Compound	Space group	System	Method	Remark	Result
LiF(110)/Cr(110) interface	-	-	ML-r2SCAN+rVV10 with HSE06 band edges	-	n-type barrier height 5.23 eV
amorphous SiB (atomic ratio Si:B = 63:37, ρ = 1.956 g/cm³)	-	-	ML-r2SCAN+rVV10	a learned potential made the glass	E 101 GPa
cubic CuPt	Pm-3m, cubic	-	ML-DFT (PBEsol)	-	electron-phonon resistivity at 300 K 4.07 micro-ohm cm
orthorhombic Pm3Cu4AsPd6	Cmmm, orthorhombic	neutral arsenic monovacancy, As-rich limit	ML-r2SCAN meta-GGA	-	energy of formation 2.69 eV
a-SiO2/TiO_x/a-HfO2 (3.6×10¹⁴ Ti atoms/cm² in the interlayer)	-	-	ML-r2SCAN meta-GGA	a learned potential made the glass; this method failed a lab check; the HfO2 is largely crystalline	Vth shift -0.090 V
monoclinic SnSiO4	C2/c, monoclinic	(130) face	ML-r2SCAN meta-GGA	-	ionization energy 7.66 eV
triclinic C18H16N2O4	P-1, triclinic	-	ML-r2SCAN+rVV10	-	electron effective mass m* 5.3 m_e
monoclinic Y3MgAu3Co2	P2/c, monoclinic	-	ML-r2SCAN meta-GGA	-	estimated band-gap energy 0.00 eV
monoclinic Ga2AlTe3	C2/m, monoclinic	-	ML-r2SCAN meta-GGA	-	electronic contribution to the dielectric constant 7.75
bilayer NiC2N2Se2	-	-	ML-r2SCAN+rVV10	this method failed a lab check	work of separation W_sep 0.231 J m-2
tetragonal tin	I4_1/amd, tetragonal	dilute solid solution of manganese	ML-r2SCAN meta-GGA	-	solution energy relative to the elemental solute 0.54 eV
ZrAg	P-1	(010) surface	ML-r2SCAN meta-GGA	-	E_surf 1.42 J m-2